Estimates, from a fitted model

# ML-estimated bulk modulus K [GPa]; ML-estimated heat of formation [eV/atom]; ML-estimated Debye temperature [K]; ML-estimated tensile modulus [GPa]
Ta0.7Nb0.3C0.99: 330, -0.75, 636, 503
Co0.6Cu0.4I2O6: 36, -0.53, 251, 51
EuMgCr2O8: 70, -2.41, 383, 90
CeRhAl<sub>5</sub>: 100, -0.65, 415, 164
Mg<sub>2</sub>ZrO<sub>4</sub>: 150, -3.40, 646, 222
Fe<sub>2.925</sub>Ca<sub>0.0567</sub>Pb<sub>0.0243</sub>Mg<sub>0.069</sub>Al<sub>1.9</sub>Si<sub>3</sub>O<sub>12</sub>: 180, -2.75, 706, 234
K7ZnC2Br2NO2: 22, -1.23, 212, 25.5
Ta<sub>2</sub>Al: 190, -0.24, 339, 254
Tl<sub>2</sub>Pd<sub>0.7</sub>Ni<sub>0.3</sub>: 65, -0.12, 149, 56
Zn<sub>0.9</sub>Fe<sub>0.1</sub>Se (F-43m, no. 216): 62, -0.80, 262, 70
Sb2C: 49, 0.43, 239, 71
Y5Cr2O14: 140, -3.12, 448, 138
Co<sub>2</sub>W<sub>3</sub>N (P4<sub>1</sub>32, no. 213): 360, -0.12, 372, 335
Ga0.539Nd2.97Ce0.03Te4 (P63/m): 49, -1.60, 196, 64
Li<sub>2</sub>O<sub>3</sub>: 51, -1.22, 598, 84
ZrTiNbV: 120, -0.03, 228, 79
Eu2Hf2O7: 180, -3.71, 437, 239
Mg5Cd6Br18Cl4: 22, -1.46, 168, 28.0
Pt2Mo3F: 260, -0.63, 353, 286
TiIO: 35, -2.19, 222, 60
HfTe: 110, -0.80, 279, 158
Li<sub>2</sub>WO<sub>3</sub>: 120, -2.25, 505, 207
Ni<sub>2</sub>W<sub>3</sub>As: 280, -0.12, 355, 292
Cs<sub>2</sub>AgVO<sub>4</sub>: 34, -1.96, 187, 29.6
AuBr<sub>9</sub>Cs<sub>2</sub>S: 10, -0.85, 101, 11.9
BaCe<sub>0.9</sub>Y<sub>0.1</sub>O<sub>2.925</sub> (Pnma, no. 62): 110, -3.53, 366, 134
YAs<sub>12</sub>Os<sub>4</sub>: 150, -0.40, 359, 196
Ca<sub>4</sub>N<sub>23</sub>: 46, 0.05, 401, 59
BaAl2Ho2O7: 160, -3.66, 516, 236
Ba<sub>2</sub>YNb<sub>3</sub>P<sub>2</sub>O<sub>16</sub>: 76, -3.07, 403, 116
MnNbAl<sub>3</sub>O<sub>8</sub>: 170, -3.11, 626, 210
LiRu0.2Ni0.8AsO4 (Pnma): 90, -1.69, 480, 118